Properties predicted by machine learning for possibly hypothetical materials (not first-principles results):

formula	space group	case	method	remark	result
interface of GaSb0.0625As0.9375 with In0.3125Ga0.6875P0.9375Sb0.0625 on GaAs(001)	-	-	ML-HSE06 + SOC	this method failed a lab check	E_c(In0.3125Ga0.6875P0.9375Sb0.0625) - E_c(GaAs0.9375Sb0.0625) 0.28 eV
Cd in Rh at 600 K	-	-	ML-r2SCAN meta-GGA	-	ΔG_seg (bulk → GB) -0.60 eV
interface of In0.6875Al0.3125As0.6875Sb0.3125 with In0.1875Al0.75Ga0.0625As0.25Sb0.75 on GaAs(001)	-	-	ML-HSE06 + SOC	this method failed a lab check	E_v(In0.6875Al0.3125As0.6875Sb0.3125) - E_v(In0.1875Al0.75Ga0.0625As0.25Sb0.75) -0.11 eV
Ga4SiSnC5	P63mc	(11-20) surface	ML-r2SCAN meta-GGA	-	ionization energy 4.87 eV
InGaSb2(112) [zincblende (110)]/RbHoSe2(10-14) interface	-	-	ML-r²SCAN+rVV10 with HSE06 band edges	4f levels left out	E_v(InGaSb2) - E_v(RbHoSe2) 1.32 eV
orthorhombic neodymium tantalate (NdTaO4)	Pnna	neutral point defect V_Nd, Nd-rich conditions	ML-r2SCAN meta-GGA	-	formation energy E_f 14.14 eV
Li3PO4(010)–Ag(001) interface	-	-	ML-r²SCAN+rVV10 with HSE06 band edges	-	φ_Bn 4.30 eV
orthorhombic AgAl3As2Te2	Fmm2	-	ML-r2SCAN meta-GGA	-	heat of formation -0.46 eV atom⁻¹
glassy Sc2O3-HfO2-Al2O3-La2O3 (22.2 mol% Sc2O3, 20.6 mol% Al2O3 and 15.9 mol% La2O3, balance HfO2)	-	-	ML-r²SCAN+rVV10	a learned potential made the glass	Young's modulus 123 GPa
rhombohedral B2CaO6Sn2	R-3	-	ML-HSE06 hybrid DFT	-	estimated bandgap 3.58 eV
Ti2N(110)/orthorhombic BaTiO3(100)	-	-	ML-r²SCAN+rVV10 with HSE06 band edges	this method failed a lab check	φ_Bn 0.24 eV
bilayer Bi2Te2S	-	-	ML-r²SCAN+rVV10	this method failed a lab check	separation work 0.289 J/m2